Surrogate-model predictions

Task: estimate the surrogate HSE06 result for $\mathrm{Ti_{i}}$ migration in 4H-silicon carbide (triply positive).
Answer: migration barrier 2.72 eV